Neural-network predictions for materials that may not exist (not calculations):

* Co6Cl3O4F [C2/m]: ML-r2SCAN+U shifted to the HSE06 gap onset of direct absorption at 10 per μm 4.78 eV
* Ba6 N1 P3 [#148]: ML-r2SCAN+rVV10 shifted to the HSE06 gap onset of direct absorption at 10 per μm 2.17 eV
* K3 Na1 O12 Ta4 [#160]: ML-r2SCAN shifted to the HSE06 gap+SOC onset of direct absorption at 10 per μm 4.47 eV
* Al1 In2 S6 Y1 [#11]: ML-r2SCAN+rVV10 shifted to the HSE06 gap onset of direct absorption at 10 per μm 3.74 eV
* Ag1 Cs2 F12 La3 [#166]: ML-r2SCAN shifted to the HSE06 gap onset of direct absorption at 10 per μm 8.26 eV
* Mo5 Te26 W8 [#40]: ML-r2SCAN+rVV10 shifted to the HSE06 gap onset of direct absorption at 10 per μm 1.56 eV
* VPO4 [P1]: ML-r2SCAN+U shifted to the HSE06 gap onset of direct absorption at 10 per μm 3.79 eV
* Cs2 Hf1 S4 [#63]: ML-r2SCAN+rVV10 shifted to the HSE06 gap onset of direct absorption at 10 per μm 3.45 eV
* Np1 S4 Sr1 Tl2 [#10]: ML-r2SCAN+rVV10 shifted to the HSE06 gap onset of direct absorption at 10 per μm 2.97 eV
* F10 K2 Mn2 Rb1 [#121]: ML-r2SCAN+U shifted to the HSE06 gap onset of direct absorption at 10 per μm 5.31 eV
* Cr1 Si1 Te3 [#2]: ML-r2SCAN+rVV10 shifted to the HSE06 gap onset of direct absorption at 10 per μm 1.56 eV
* K2 O1 Pt1 Te1 [#44]: ML-r2SCAN+rVV10 shifted to the HSE06 gap onset of direct absorption at 10 per μm 3.21 eV
* Ge16H22CdBr4O8 [P-1]: ML-r2SCAN+rVV10 shifted to the HSE06 gap onset of direct absorption at 10 per μm 3.78 eV
* La1 Mg5 N7 Sn1 Zr1 [#145]: ML-r2SCAN shifted to the HSE06 gap onset of direct absorption at 10 per μm 3.65 eV
* Ag2 H12 N4 O4 Se1 [#114]: ML-r2SCAN+rVV10 shifted to the HSE06 gap onset of direct absorption at 10 per μm 5.31 eV
* Mn13 Mo4 O28 Ru2 Si2 [#12]: ML-r2SCAN+U shifted to the HSE06 gap onset of direct absorption at 10 per μm 2.93 eV
* Ba5 O1 Se2 Te4 Zr1 [#13]: ML-r2SCAN+rVV10 shifted to the HSE06 gap onset of direct absorption at 10 per μm 2.66 eV
* Cs4 Ga2 S2 Te7 Ti2 [#79]: ML-r2SCAN+rVV10 shifted to the HSE06 gap onset of direct absorption at 10 per μm 2.27 eV
* Pb3As2Te2O4 [R-3m]: ML-r2SCAN+rVV10 shifted to the HSE06 gap onset of direct absorption at 10 per μm 1.92 eV
* Ba1 F20 Pu2 Rh2 [#69]: ML-r2SCAN+rVV10 shifted to the HSE06 gap onset of direct absorption at 10 per μm 3.38 eV
* F3 Ge1 Tl1 [#11]: ML-r2SCAN+rVV10 shifted to the HSE06 gap onset of direct absorption at 10 per μm 4.69 eV
* Al2 As4 Ca1 Mg2 [#12]: ML-r2SCAN+rVV10 shifted to the HSE06 gap onset of direct absorption at 10 per μm 2.54 eV
* Co1 Cs3 Ge4 [#59]: ML-r2SCAN shifted to the HSE06 gap onset of direct absorption at 10 per μm 1.72 eV
* Ba1 O3 Re1 [#194]: ML-r2SCAN shifted to the HSE06 gap onset of direct absorption at 10 per μm 2.68 eV